Estimates, from a fitted model

Columns: ML-estimated electron effective mass [free electron masses]; ML-estimated maximum zone-centre phonon frequency [cm⁻¹]
Zn1.15In1.7Sn0.15Te0.4O3.6, 0.235 662
dipotassium diselenide (KSe), 0.472 248
NbI, 0.89 219
Rb2CuBr4, 3.09 236
BaP, 0.459 370
Cd1.0925Ca0.0575In1.7Sn0.15O4 (space group Fd-3m), 0.228 647
bismuth monochloride (BiCl), 0.276 180
ErSeBr (space group P3m1), 0.68 210
CsMgSb, 0.350 252
InAlZnO4, 0.301 706
FeInTe3O6, 1.50 690
Na0.01TaAg0.99O3, 0.56 756
germanium carbide (GeC), 0.376 772
AgAl5S8, 0.54 516
Yb3CdCl11, 19.7 309
Ba4Zn5P6, 0.363 299
Ca4SbPO, 0.287 397
RbBa2Ta3O10, 0.51 872
BiTeF (space group P3m1), 0.234 230
Na3In3Bi2Se9, 0.285 215
Hg0.06Cd0.94GeP2 (space group I-42d), 0.096 389
NaCdSb, 0.155 163
CeFePO6, 53 1077
Ba3TmRhO6 (space group R-3c), 3.62 591